Estimates for ideal, clean interfaces

With ML-r2SCAN+rVV10, we obtain for phosphorus(010) (Cmce) deposited on samarium oxysulfide (0001) (P-3m1) an ideal work of separation (W_sep) of 0.35 J/m2.